At the ML-HSE level, WPb2O4(PO4)2 [Pbcn] shows an estimated band gap of 3.1 eV.
According to ML-HSE, SrNbS4 [C2/c] has an estimated band gap of 0.8 eV.
At the ML-G0W0 with spin-orbit coupling level, TlKPbSnBr2Cl4 [P21/m] shows an estimated band gap of 3.8 eV.
At the ML-GW (G0W0@r²SCAN) level, Ca3CoAlO6 [R-3c] shows an estimated band gap of 4.1 eV.
At the ML-HSE level, Ba4PbTi3O12 [P-1] shows an estimated band gap of 3.0 eV.
According to ML-G0W0 with spin-orbit coupling, La3H9C3N3O5 [P-1] has an estimated band gap of 6.8 eV.
According to ML-HSE, MgCa2F6 [R3] has an estimated band gap of 9.3 eV.
At the ML-HSE level, YFeSc2O6 [Pna21] shows an estimated band gap of 4.0 eV.
According to ML-HSE, LaScC2 [P21/m] has an estimated band gap of 0.0 eV.
According to ML-HSE, La2Cu3PdSn4 [P-4m2] has an estimated band gap of 0.0 eV.
At the ML-HSE level, Li4ZrAuCS6O [C2] shows an estimated band gap of 1.7 eV.
At the ML-HSE level, Gd2RuOsV2S2 [P-4m2] shows an estimated band gap of 0.0 eV.